Surrogate-model predictions for real and hypothetical materials:

ML-DFT (r2SCAN) run on Sc₁₃Al₃Ga₂Ni₂₅Pt (space group P4̄3m) finished: interband imaginary permittivity ε″ at 0.75 eV = 56
ML-DFT (r2SCAN) run on Y2MnGa (space group P-43m) finished: magnetic polarization J = 0.398 T
ML-r2SCAN+rVV10 with HSE06 band edges run on Fd-3m ZrMo2(110) on R-3m ScAlCO(11-20) (remark: this method failed a lab check) finished: barrier height Φ_Bp = 0.70 eV
ML-hybrid DFT (HSE06) run on Sr2Ca2O2TeS (space group P3m1) finished: predicted smallest direct gap including spin–orbit coupling (SOC) = 2.12 eV